According to ML-GW (G₀W₀@r2SCAN), BaPd(CO$_3$)$_2$ (#166) has an estimated E$_{gap}$ of 3.48 eV.

According to ML-DFT-r2SCAN, CrMnRu (#74) has a plasma energy of 3.63 eV.

According to ML-r2SCAN+rVV10, the Au(110)/ML HfSe$_2$ junction has an unrelaxed W$_{sep}$ of 0.74 J m⁻².

At the ML-r2SCAN+rVV10 level, ThTe$_2$O$_6$ (#60) shows a formation energy from the elements of -2.16 eV atom⁻¹.

According to ML-DFT-PBEsol, B4Mo5 (I4/mmm) has a room-temperature resistivity of 16.8 micro-ohm cm.

According to ML-r2SCAN with HSE06 band edges, Al on C's site in SiC (P63mc) (remark: further charges may be stable) has a (+/0) CTL above the VBM of 1.34 eV.

According to an ML model of a dielectric-dependent hybrid with spin–orbit coupling, the PbSn$_{0.25}$Ti$_{0.75}$O$_3$/Ba$_{0.5}$Sr$_{0.5}$TiO$_3$ interface grown on Ba$_{0.5}$Sr$_{0.5}$Zr$_{0.75}$Hf$_{0.25}$O$_3$(001) (remark: this method failed a lab check) has a conduction band offset of Ba$_{0.5}$Sr$_{0.5}$TiO$_3$ with respect to PbSn$_{0.25}$Ti$_{0.75}$O$_3$ of 0.12 eV.

According to ML-HSE06 with spin–orbit coupling, the SiGe (Ge fraction 0.90625)/AlGaAs (Al fraction 0.125) interface grown on GaAs(110) (remark: this method failed a lab check) has a valence band offset of Si$_{0.09375}$Ge$_{0.90625}$ with respect to Al$_{0.125}$Ga$_{0.875}$As of 0.62 eV.

At the ML-r2SCAN+U level, Sr2Ni2O7 (Fd-3m) (remark: without LO-TO splitting) shows a highest-frequency Γ mode without LO–TO splitting of 597 cm⁻¹.

According to ML-r2SCAN+rVV10, non-crystalline P$_{19.1}$Al$_{7.4}$Y$_{5.8}$O$_{67.6}$ (remark: a learned potential made the glass) has a Young's modulus of elasticity of 66 GPa.

According to ML-r2SCAN+rVV10, anatase-type TiO$_2$(001) with a Mg(0001) overlayer (remark: this method failed a lab check) has an interfacial work of separation of 1.40 J m⁻².

According to ML-DFT-r2SCAN, largely disordered IrW/a-Al$_2$O$_3$ (remark: a learned potential made the glass; this method failed a lab check) has an effective work function (EWF) of 4.68 eV.

At the ML-r2SCAN+rVV10 with HSE06 band edges level, the matlockite-type PbBrF(001)/cubic BaZrO$_3$(100) heterojunction shows a valence band offset of PbBrF with respect to BaZrO$_3$ of -1.60 eV.

According to ML-r2SCAN+rVV10 on a learned potential's paths, Mg migration by the vacancy mechanism in MgS (P63mc) (charge: 2, path: the easiest) has a diffusion barrier of 0.79 eV.

At the ML-r2SCAN+rVV10 level, BiNb$_2$S$_4$ (#44) shows a plasma energy of 2.51 eV.

At the ML-DFT-r2SCAN level, a-SiO$_2$/(Ga,Ce)O$_x$/a-HfO$_2$ (Ga:Ce = 75:25 in the interlayer) (remark: a learned potential made the glass; this method failed a lab check; the HfO2 is largely crystalline) shows a V$_{th}$ shift of -0.109 V.

At the ML-DFT-r2SCAN level, Mg$_2$PdGa$_3$ (#166) shows a bulk elastic modulus of 86 GPa.

According to ML-DFT-r2SCAN, a dilute Cr dopant in Ir (iridium) (#225) has a solution energy relative to the elemental solute of -0.88 eV.

According to ML-r2SCAN+U+rVV10 and HSE06, K2CoBr4 (P21/c) has an optical dielectric constant of 2.80.

At the ML-DFT-r2SCAN level, La3Re on amorphous SiO2 (remark: a learned potential made the glass) shows a rigid work of separation of 2.51 J m⁻².

According to ML-r2SCAN+rVV10, the Ru(0001)/ML α-In$_2$Se$_3$ (tetrahedral In down) junction has an unrelaxed W$_{sep}$ of 2.20 J m⁻².

According to ML-r2SCAN+rVV10, a dilute Ru solute in C (P63/mmc) has a solution energy relative to the elemental solute of 5.32 eV.

According to ML-HSE06 on a learned potential's paths, Zn interstitial migration in Mn$_5$Zn$_3$O$_{15}$ (#13) (ion charge: 2, path: the easiest) has a diffusion barrier of 0.66 eV.

According to ML-DFT-r2SCAN, TaYO$_4$ (#141) has a bulk elastic modulus of 161 GPa.